Estimated by a model fitted to DFT

titanium nitride (100) [Fm-3m] grown on PmPo(100) [Fm-3m] | ML-estimated r2SCAN+rVV10 | work per unit area to separate the interface into two free surfaces: 1.06 J/m²
titanium diboride (0001) [P6/mmm] grown on InGaP2(112) [P-4m2] [zincblende (110)] | ML-estimated r2SCAN+rVV10 (remark: this method failed a lab check: work of separation) | work per unit area to separate the interface into two free surfaces: 3.33 J/m²
tantalum diantimonide (10-1) [C2/m] grown on SrPd5(0001) [P6/mmm] | ML-estimated r2SCAN+rVV10 | work per unit area to separate the interface into two free surfaces: 2.75 J/m²
RbErO2(0001) [R-3m] grown on sodium yttrium sulfide (0001) [R-3m] | ML-estimated r2SCAN+rVV10 | work per unit area to separate the interface into two free surfaces: 1.02 J/m²
I4/mmm In(001) on Cmce Ga(001) | ML-estimated r2SCAN+rVV10 | work per unit area to separate the interface into two free surfaces: 1.03 J/m²
molybdenum disulfide (0001) [R3m] grown on copper aluminum oxide (10-10) [P6_3/mmc] | ML-estimated r2SCAN+rVV10 | work per unit area to separate the interface into two free surfaces: 0.38 J/m²
Cmcm VB(010) on R-3m RbSmO2(10-14) | ML-estimated r2SCAN+rVV10 (remark: this method failed a lab check: work of separation) | work per unit area to separate the interface into two free surfaces: 1.43 J/m²
beryllium oxide (11-20) [P6_3mc] grown on potassium bromate (11-20) [R3m] | ML-estimated r2SCAN+rVV10 | work per unit area to separate the interface into two free surfaces: 0.65 J/m²
LaCu2(10-10) [P6/mmm] grown on chrome carbide (100) [Pnma] | ML-estimated r2SCAN+rVV10 | work per unit area to separate the interface into two free surfaces: 3.21 J/m²
rubidium manganese fluoride (100) [Pm-3m] grown on copper cadmium germanium selenide (001) [I-42m] | ML-estimated r2SCAN+rVV10 | work per unit area to separate the interface into two free surfaces: 0.53 J/m²
Nb-ended Nb2AlC(0001) (211 MAX type) covered by niobium(110) | ML-estimated r2SCAN+rVV10 (remark: this method has passed no lab check, and failed one on pairs that react) | reversible work per unit area to separate the interface into two free surfaces: 5.11 J/m²
P42/nmc Nb4O5(100) on P213 OsSi(110) | ML-estimated r2SCAN+rVV10 (remark: this method failed a lab check: work of separation) | work per unit area to separate the interface into two free surfaces: 4.4 J/m²
iron(110) [Im-3m] grown on Zn2PN3(100) [Cmc2_1] | ML-estimated r2SCAN+rVV10 (remark: this method failed a lab check: work of separation) | work per unit area to separate the interface into two free surfaces: 1.85 J/m²
niobium nitride (110) (rock salt type) covered by bismuth(0001) | ML-estimated r2SCAN+rVV10 (remark: this method has passed no lab check, and failed one on pairs that react) | reversible work per unit area to separate the interface into two free surfaces: 1.3 J/m²
P63/mmc Os(10-11) on Fd-3m Ge(100) | ML-estimated r2SCAN+rVV10 (remark: this method failed a lab check: work of separation) | work per unit area to separate the interface into two free surfaces: 3.62 J/m²
Ru5Si3(100) [Pbam] grown on KLaTe2(0001) [R-3m] | ML-estimated r2SCAN+rVV10 (remark: this method failed a lab check: work of separation) | work per unit area to separate the interface into two free surfaces: 0.52 J/m²
VRh3(100) [Pm-3m] grown on hafnium disulfide (0001) [P-3m1] | ML-estimated r2SCAN+rVV10 (remark: this method failed a lab check: work of separation) | work per unit area to separate the interface into two free surfaces: 1.66 J/m²
triiron aluminide (111) [Fm-3m] grown on Pd3Sn(110) [Pm-3m] | ML-estimated r2SCAN+rVV10 | work per unit area to separate the interface into two free surfaces: 3.83 J/m²
HfIr3(110) [Pm-3m] grown on La3TaO7(001) [Cmcm] | ML-estimated r2SCAN+rVV10 (remark: this method failed a lab check: work of separation) | work per unit area to separate the interface into two free surfaces: 2.62 J/m²
PtSn2(111) [Fm-3m] grown on gallium arsenide (110) [F-43m] | ML-estimated r2SCAN+rVV10 (remark: this method failed a lab check: work of separation) | work per unit area to separate the interface into two free surfaces: 0.71 J/m²
Nb6C5(110) [C2/m] grown on copper germanide (001) [Pmmn] | ML-estimated r2SCAN+rVV10 | work per unit area to separate the interface into two free surfaces: 2.87 J/m²
Pnnm CuSe2(101) on P63/mmc C(0001) | ML-estimated r2SCAN+rVV10 | work per unit area to separate the interface into two free surfaces: 0.27 J/m²
strontium fluoride (111) [Fm-3m] grown on Ba3P2O8(0001) [R-3m] | ML-estimated r2SCAN+rVV10 | work per unit area to separate the interface into two free surfaces: 0.34 J/m²
P-3m1 Co2AlSi2(0001) on I4/m Hf5Te4(110) | ML-estimated r2SCAN+rVV10 | work per unit area to separate the interface into two free surfaces: 1.47 J/m²
zinc selenide (111)A [F-43m] grown on SrAgP(10-10) [P6_3/mmc] | ML-estimated r2SCAN+rVV10 | work per unit area to separate the interface into two free surfaces: 0.66 J/m²
Hf3Si2(111) [P4/mbm] grown on ScPt3(100) [Pm-3m] | ML-estimated r2SCAN+rVV10 | work per unit area to separate the interface into two free surfaces: 4.84 J/m²
Fd-3m MgRh2O4(110) on Pnma SrZrO3(001) | ML-estimated r2SCAN+rVV10 | work per unit area to separate the interface into two free surfaces: 2.88 J/m²
Fm-3m Au(111) on I4/mcm Ta5Ge3(110) | ML-estimated r2SCAN+rVV10 | work per unit area to separate the interface into two free surfaces: 3.45 J/m²
InGaP2(001) [P-4m2] [zincblende (100)] grown on barium tritelluride (001) [P-42_1m] | ML-estimated r2SCAN+rVV10 | work per unit area to separate the interface into two free surfaces: 0.73 J/m²
P6/mmm ThNi2(10-10) on Pbam Ru5Si3(110) | ML-estimated r2SCAN+rVV10 | work per unit area to separate the interface into two free surfaces: 4.94 J/m²
Ce(111) on MgF2(110) (rutile structure) | ML-estimated r2SCAN+rVV10 (remark: this method failed a lab check: a work of adhesion's change between two substrates) | reversible work per unit area to separate the interface into two free surfaces: 0.88 J/m²
tantalum monoboride (111) (CrB type) covered by tungsten(110) | ML-estimated r2SCAN+rVV10 (remark: this method has passed no lab check, and failed one on pairs that react) | reversible work per unit area to separate the interface into two free surfaces: 5.32 J/m²